Approximate values from a learned model for materials that may not exist (not simulated directly).

Compound; Functional; Remark; ε(0)
amorphous lanthanum hafnium aluminum oxide (La0.78Hf0.15Al0.07O1.575); ML-r2SCAN; a learned potential made the glass; 25
amorphous Si31Te69; ML-r2SCAN; a learned potential made the glass; 11
amorphous Mo43Na37Ti20 oxide; ML-r2SCAN; a learned potential made the glass; 12
amorphous titanium zirconium aluminum oxide (Zr/(Ti+Zr+Al) = 0.4, Al/(Ti+Zr+Al) = 0.17); ML-r2SCAN; a learned potential made the glass; 23
amorphous Te-Ge-S (28 at.% Ge and 17 at.% S, balance Te); ML-r2SCAN; a learned potential made the glass; 20
amorphous aluminum silicon germanium oxide (Si/(Al+Si+Ge) = 0.24, Ge/(Al+Si+Ge) = 0.15); ML-r2SCAN; a learned potential made the glass; 7.2
amorphous Zn-doped SnO2 (12 cation % Zn); ML-r2SCAN; a learned potential made the glass; 15
amorphous S-Sb-Te (30 at.% Sb and 13 at.% Te, balance S); ML-r2SCAN; a learned potential made the glass; 23
amorphous As76B21Zr3 oxide; ML-r2SCAN; a learned potential made the glass; 8
amorphous Co27Ta48H25 at 2.405 g/cm³; ML-r2SCAN; a learned potential made the glass; 17
amorphous S40Te33Mg15Ga12 oxide; ML-r2SCAN; a learned potential made the glass; 11
amorphous tantalum barium silicon oxide (Ba/(Ta+Ba+Si) = 0.35, Si/(Ta+Ba+Si) = 0.08); ML-r2SCAN; a learned potential made the glass; 14
amorphous Si65Sr29Ca6 oxide; ML-r2SCAN; a learned potential made the glass; 7.4
amorphous BYON (38.3 at.% B, 8.4 at.% Y, 19.7 at.% O and 33.6 at.% N); ML-r2SCAN; a learned potential made the glass; 9
amorphous Hf52Ga48 oxynitride with 5% N; ML-r2SCAN; a learned potential made the glass; 16
amorphous barium silicon lanthanum zirconium oxide (Si/(Ba+Si+La+Zr) = 0.27, La/(Ba+Si+La+Zr) = 0.15, Zr/(Ba+Si+La+Zr) = 0.13); ML-r2SCAN; a learned potential made the glass; 15